# Approximate values from a learned model for possibly hypothetical materials (not first-principles results)

compound  symmetry  theory  stiffness matrix element C11 [GPa]
Ho6Mg3Ti2Sn12Ir  Immm  ML-r2SCAN+rVV10  133
CsTa2O5F  No. 33  ML-DFT-r2SCAN  207
La2PdCu3In2  P63mc  ML-DFT-r2SCAN  120
Pr2WO6  C2/m  ML-DFT-r2SCAN  217
Y2NiAu3In4  P-4m2  ML-DFT-r2SCAN  111
Ti3CuN  No. 221  ML-DFT-r2SCAN  364
NiGa2HfO6  No. 15  ML-r2SCAN+U  259
Ba19In3Pd2N7  No. 6  ML-DFT-r2SCAN  38
V5MoGe2  I4/mcm  ML-DFT-r2SCAN  353
C12H14O2Hg  No. 2  ML-r2SCAN+rVV10  23
Au2Bi2Rh3B4  Fmmm  ML-DFT-r2SCAN  232
V12Ga3Cu8Ni4Ge9  No. 8  ML-DFT-r2SCAN  240
PtBiSb  No. 198  ML-r2SCAN+rVV10  193
K2TiSi6O15  No. 1  ML-DFT-r2SCAN  103
Co4Si3  No. 62  ML-DFT-r2SCAN  369
Ra4Mn2Se3S3F4  No. 2  ML-DFT-r2SCAN  73
Li3N2  No. 71  ML-DFT-r2SCAN  133
Sc3Tl3MgS8  No. 166  ML-DFT-r2SCAN  99
CeIrSb  No. 62  ML-DFT-r2SCAN  163
RbZn2(BO3)Cl2  No. 155  ML-DFT-r2SCAN  89
ordered Ba0.5Ca0.5ScF5  No. 139  ML-DFT-r2SCAN  164
CuPd2W  No. 139  ML-DFT-r2SCAN  317
BaLaS4  C2/m  ML-r2SCAN+rVV10  75
Ti4AlMo2C3  No. 194  ML-DFT-r2SCAN  404